Rough figures, taken from calculations and perturbed at random

formula  space group  case  functional  remark  result
TiO2  -  interstitial Ru carrying total charge +2, rutile  approximate HSE06  The test that the top is a first-order saddle didn't settle  energy barrier for diffusion (excluding formation) (along [0 0 1]) 2.93 eV
SrTiO3  -  Ta interstitial in the +5 charge state, tetragonal  approximate HSE06  -  migration barrier (in all three dimensions) 3.39 eV
HfO2  P21/c  H migration by the interstitial mechanism, monoclinic, charge -1  approximate r2SCAN  The r2SCAN search in the smaller supercell gave a path whose top lies 0.5 eV above this path's highest saddle in that same cell  migration enthalpy (within the (1 0 0) plane) 1.43 eV
SiC  P63mc  Mo in interstitial configuration, q = +1, 4H, unpaired electrons: 1  approximate r2SCAN  -  hopping barrier for long-range diffusion (within the (0 0 1) plane) 3.11 eV
Y2O3  -  C on the O site paired with a O vacancy carrying total charge -2, bixbyite  approximate r2SCAN  At the highest saddle the closed shell isn't the lowest electronic state  migration enthalpy (in all three dimensions) 2.21 eV
LaAlO3  R-3c  Au in interstitial configuration carrying total charge -1, rhombohedral  approximate r2SCAN  -  migration barrier (within the (1 -1 2) plane) 1.06 eV
zircon, ZrSiO4  -  diffusing K interstitials in the +1 charge state  approximate r2SCAN  -  migration barrier (along [0 0 1]) 0.15 eV
AlAs  F-43m  S migration by the interstitial mechanism, zinc-blende, charge -2  approximate HSE06  -  energy barrier for diffusion (excluding formation) (in all three dimensions) 1.5 eV